Predictions of a model fitted to DFT for known or invented materials (not simulated directly).

According to ML-r2SCAN meta-GGA, Na5B2P3O13 in P21 has a high-frequency dielectric constant of 2.32.
At the ML-r2SCAN meta-GGA level, hexagonal SrGaSbO in P63mc shows a high-frequency dielectric constant of 7.97.
At the ML-HSE06 hybrid DFT level, rhombohedral V2W2O11 in R-3m shows a high-frequency dielectric constant of 5.43.
According to ML-r2SCAN and r2SCAN+rVV10, CaAu2SiTe4 in I222 has a high-frequency dielectric constant of 8.6.